Values estimated by a neural network (not simulated directly).

* InCl2·2H2O [C2/m]: ML-r2SCAN+U+rVV10 electron effective mass 0.50 mₑ
* Nb2Zn(1 1 0) surface [C222]: ML-DFT (r2SCAN) work function 4.13 eV
* BaSi on a Cd2SeTe(001) substrate: ML-r2SCAN with HSE06 band edges (remark: this method failed a lab check) n-SBH -0.40 eV
* non-crystalline Al0.37Ti0.29Si0.19B0.15O1.74: ML-DFT (r2SCAN) (remark: a learned potential made the glass) static dielectric constant 9.2
* ScNi2Ga on β-Ga2O3(001): ML-r2SCAN with HSE06 band edges (remark: this method failed a lab check) n-SBH -0.03 eV
* Zn2Ge2AsP3 [C2], Fe on Zn's site: ML-hybrid DFT (HSE06) (remark: further charges may be stable) transition level ε(-/0) measured from the VBM 1.17 eV
* Ba3CdSb2O9 [P6_3/m]: ML-DFT (r2SCAN) ε(0) 17.3
* crystalline VC deposited on Al2O3, interfacial oxygen 2 nm⁻²: ML-DFT (r2SCAN) (remark: a learned potential made the glass; this method failed a lab check) WF_eff 5.15 eV